Surrogate-model predictions

According to estimated r2SCAN+rVV10, an AlAsO4(01-12) (P3121)/ZnSb2O6(101) (P42/mnm) junction has a work of interfacial separation of 1.51 J/m².

According to estimated r2SCAN+rVV10, Pnma Co2Si(001) on Fd-3m YNi2(110) has a work of interfacial separation of 4.56 J/m².

According to estimated r2SCAN+rVV10, a ScSe(100) (Fm-3m)/LaBi(100) (Fm-3m) junction has a work of interfacial separation of 0.5 J/m².

At the estimated r2SCAN+rVV10 level, a Fe(110) (Im-3m)/Bi(0001) (R-3m) junction shows a work of interfacial separation of 1.51 J/m².

According to estimated r2SCAN+rVV10, the La(111)–Ta2C(0001) (anti-CdI2 type) interface (remark: this method has passed no lab check, and failed one on pairs that react) has a work of separation (WoS) of 3.06 J/m².

At the estimated r2SCAN+rVV10 level, P6/mmm NbB2(10-11) on F-43m InAs(110) (remark: this method failed a lab check: work of separation) shows a work of interfacial separation of 1.28 J/m².

According to estimated r2SCAN+rVV10, a Ti6O(10-10) (P-31c)/TbHg(111) (Pm-3m) junction has a work of interfacial separation of 3.37 J/m².

At the estimated r2SCAN+rVV10 level, Pm-3m MgPd(110) on Pm-3m PdCu3(111) shows a work of interfacial separation of 3.01 J/m².

According to estimated r2SCAN+rVV10, a CrO2(101) (P42/mnm)/CaCN2(01-12) (R-3m) junction (remark: this method failed a lab check: work of separation) has a work of interfacial separation of 1.13 J/m².

According to estimated r2SCAN+rVV10, Al3Sc(111) on Ta3N5(110) (pseudobrookite structure) (remark: this method failed its lab check) has a work of separation (WoS) of 1.74 J/m².

At the estimated r2SCAN+rVV10 level, a Hf5Si3(0001) (P63/mcm)/PtSn2(111) (Fm-3m) junction shows a work of interfacial separation of 3.11 J/m².

At the estimated r2SCAN+rVV10 level, Fd-3m LaRh2(110) on Im-3m Mo(110) shows a work of interfacial separation of 4.19 J/m².

According to estimated r2SCAN+rVV10, a BaAg2(011) (Imma)/CaP(10-10) (P-62m) junction (remark: this method failed a lab check: work of separation) has a work of interfacial separation of 1.05 J/m².

At the estimated r2SCAN+rVV10 level, a TiSe2(0001) (P-3m1)/Ti5Se4(110) (I4/m) junction shows a work of interfacial separation of 0.75 J/m².

According to estimated r2SCAN+rVV10, a GaS(0001) (P63/mmc)/Ba3In2O6(001) (I4/mmm) junction has a work of interfacial separation of 0.35 J/m².

At the estimated r2SCAN+rVV10 level, a TaN(100) (Fm-3m)/Zn3Mo2O9(101) (P21/m) junction (remark: this method failed a lab check: work of separation) shows a work of interfacial separation of 1.48 J/m².

At the estimated r2SCAN+rVV10 level, a SmRh(110) (Pm-3m)/Cs2SnCl6(100) (Fm-3m) junction (remark: this method failed a lab check: work of separation) shows a work of interfacial separation of 0.46 J/m².

According to estimated r2SCAN+rVV10, an Ag(110) (Fm-3m)/SrF2(110) (Fm-3m) junction (remark: this method failed a lab check: work of separation) has a work of interfacial separation of 0.69 J/m².

According to estimated r2SCAN+rVV10, a TiB(001) (Pnma)/Dy(0001) (P63/mmc) junction has a work of interfacial separation of 3.6 J/m².

At the estimated r2SCAN+rVV10 level, a Tm(0001) (P63/mmc)/NbIr(100) (P4/mmm) junction shows a work of interfacial separation of 4.48 J/m².

According to estimated r2SCAN+rVV10, a TaRu(110) (P4/mmm)/Ni3P(100) (I-4) junction has a work of interfacial separation of 4.6 J/m².

According to estimated r2SCAN+rVV10, a C(0001) (P63/mmc)/Te2SO7(010) (Pmn21) junction (remark: this method failed a lab check: work of separation) has a work of interfacial separation of 0.13 J/m².

At the estimated r2SCAN+rVV10 level, a Sr2Ru3O10(10-1) (C2/m)/LaCd(100) (Pm-3m) junction shows a work of interfacial separation of 6.39 J/m².

According to estimated r2SCAN+rVV10, a Cr3C2(101) (Pnma)/SnSb2Te4(0001) (R-3m) junction (remark: this method failed a lab check: work of separation) has a work of interfacial separation of 1.71 J/m².

At the estimated r2SCAN+rVV10 level, a CuGaSe2(101) (I-42d)/CuInSe2(101) (I-42d) junction shows a work of interfacial separation of 0.83 J/m².

At the estimated r2SCAN+rVV10 level, a Ge2As2Te5(0001) (P-3m1)/CaZn2P2(0001) (P-3m1) junction shows a work of interfacial separation of 0.5 J/m².

According to estimated r2SCAN+rVV10, a TiAl(101) (P4/mmm)/BeS(110) (F-43m) junction (remark: this method failed a lab check: work of separation) has a work of interfacial separation of 1.29 J/m².

At the estimated r2SCAN+rVV10 level, a Ta6S(001) (C2/c)/YGa2(11-20) (P6/mmm) junction shows a work of interfacial separation of 3.47 J/m².

According to estimated r2SCAN+rVV10, P6/mmm LaZn5(0001) on R-3c AlF3(0001) (remark: this method failed a lab check: work of separation) has a work of interfacial separation of 0.92 J/m².

At the estimated r2SCAN+rVV10 level, a Nb(110) (Im-3m)/Sc2Si2O7(010) (C2/m) junction (remark: this method failed a lab check: work of separation) shows a work of interfacial separation of 1.48 J/m².

At the estimated r2SCAN+rVV10 level, a TmTl(100) (Pm-3m)/SrNb4O6(001) (P4/mmm) junction shows a work of interfacial separation of 2.26 J/m².

According to estimated r2SCAN+rVV10, a MnGa(001) (P4/mmm)/CsHgF3(100) (Pm-3m) junction (remark: this method failed a lab check: work of separation) has a work of interfacial separation of 3.32 J/m².